crystal; space group; system; functional; remark; (+/0) defect level above the top of the valence band [eV]
AgAl₃As₂Se₂; P4̄m2; interstitial H atom; ML-DD-RSH-CAM; further charges may be stable; 1.24
Sc₂MgS₄; Pnma; Mn substitutional on Sc; ML-DD-RSH-CAM; further charges may be stable; 0.40
magnesium telluride; P6₃/mmc; Sb substitutional on Te; ML-HSE; further charges may be stable; 0.23
Mg3CaO4; P-43m; Ti on Ca's site; ML-HSE; further charges may be stable; 4.68
CuScS₂; P3m1; Mg substitutional on Cu; ML-HSE; further charges may be stable; 1.87
Cd2GaSbS2; Cmc21; Nd on Cd's site; ML-r2SCAN+rVV10 with HSE06 band edges; "further charges may be stable; 4f levels left out"; 1.43
MgHg2Te3; Cc; Te on Hg's site; ML-r2SCAN+rVV10 with HSE06 band edges; further charges may be stable; 0.37
Ag₁₆BiGa₇Al₈S₃₂; P2/c; Bi vacancy; ML-HSE; further charges may be stable; 0.45
ErBi₂O₄Cl; P4/mmm; Ca substitutional on Er; ML-r2SCAN with HSE06 band edges; "further charges may be stable; 4f levels left out"; 0.06
Bi12GeO20; I23; Cl on O's site; ML-HSE; further charges may be stable; 3.41
icosahedral boron arsenide (B₆As); -; Te substitutional on As; ML-r2SCAN with HSE06 band edges; further charges may be stable; 2.92
Ca₃Ag₂Sn₄S₁₂; P1̄; Ca antisite on the Ag site; ML-HSE; further charges may be stable; 1.74
Zn₁₆PdSn₁₅O₄₈; R3; Cl substitutional on O; ML-HSE; further charges may be stable; 2.58
GeBeTe₂; I4̄2d; Fe substitutional on Ge; ML-r2SCAN with HSE06 band edges; further charges may be stable; 0.01
silver tantalate; R3̄c; C substitutional on O; ML-r2SCAN with HSE06 band edges; further charges may be stable; 1.90
Bi₂OSe₂; P4/nmm; Se vacancy; ML-HSE; further charges may be stable; 1.03